Estimated by a model fitted to DFT

Zr(0001) deposited on Pd₃Sn(100) | surrogate r2SCAN+rVV10 | separation work: 4.8 J m-2
Ru(10-11) deposited on Pd₅B₂(201) | surrogate r2SCAN+rVV10 | separation work: 4.09 J m-2
CoSn₂(101) deposited on triclinic HfZrO₄(101) [baddeleyite (-101)] | surrogate r2SCAN+rVV10 (remark: this method failed a lab check: work of separation) | separation work: 0.68 J m-2
Sr(001) on Pt-ended PtCoO2(0001) (delafossite structure) | surrogate r2SCAN+rVV10 (remark: this method has passed no lab check, and failed one on pairs that react) | ideal work of separation (W_sep): 3.33 J m-2
P3121 Se(10-10) on Immm CsS(010) | surrogate r2SCAN+rVV10 | separation work: 0.34 J m-2
ScNi₂(100) deposited on Ta₂Se(001) | surrogate r2SCAN+rVV10 | separation work: 1.69 J m-2
NiB(111) deposited on ZnSe(110) | surrogate r2SCAN+rVV10 (remark: this method failed a lab check: work of separation) | separation work: 0.64 J m-2
Ti₂AlC(0001) deposited on Ge(111) | surrogate r2SCAN+rVV10 (remark: this method failed a lab check: work of separation) | separation work: 3.41 J m-2
NaI(110) deposited on ZnF₂(100) | surrogate r2SCAN+rVV10 | separation work: 0.64 J m-2
Tl(0001) bonded to Sn-terminated Ti₂SnC(0001) | surrogate r2SCAN+rVV10 (remark: this method has passed no lab check, and failed one on pairs that react) | ideal work of separation (W_sep): 1.18 J m-2
Pm-3m NdHg(110) on F-43m SiGe(110) | surrogate r2SCAN+rVV10 (remark: this method failed a lab check: work of separation) | separation work: 2.41 J m-2
SrMg₂As₂(0001) deposited on CeO₂(110) | surrogate r2SCAN+rVV10 | separation work: 1.74 J m-2